compound & space group & case & theory & remark & result \\
\hline
SrBi2O6 & P-31m & Sr migration by the interstitial mechanism, charge: 2, path: the easiest & ML-HSE06 on a learned potential's paths & - & barrier height for migration 1.06 eV \\
(001)-oriented monoclinic Co2Hf2O11Se2 surface & P21/m, #11 & from the bulk band edges & ML-hybrid DFT (HSE06) & - & valence band maximum below the vacuum level 6.96 eV \\
Ba4Ge3O10 & Cmce & (100) surface, from the bulk band edges & ML-DFT (r2SCAN) & - & valence band maximum below the vacuum level 6.02 eV \\
Y3Hf on amorphous SiO2 & - & - & ML-DFT (r2SCAN) & a learned potential made the glass; this method failed a lab check & effective metal work function 3.22 eV \\
Zr(0001) in contact with BaO(001) & - & - & ML-r2SCAN+rVV10 with HSE06 band edges & - & n-type Schottky barrier -0.04 eV \\
trigonal AgAl5La & P-3m1, #164 & - & ML-PBEsol+SOC & - & ρ(300 K) 19.9 uOhm cm \\
orthorhombic Ga3Mg2Zn & Cmcm, #63 & - & ML-DFT (r2SCAN) & without LO-TO splitting & highest optical phonon frequency at Γ 256 cm⁻¹ \\
InGaAs2(110)/CoSi interface & - & - & ML-DFT (r2SCAN) & - & interfacial energy γ 1.72 J/m^2 \\